Estimated by a model fitted to DFT

Within surrogate hybrid DFT (HSE06), a gold-for-carbon substitution complexed with a carbon-on-silicon antisite defect in 4H-SiC (remark: shallow levels aren't counted) is found to have a transition level above valence band (-1/-2) of 2.52 eV.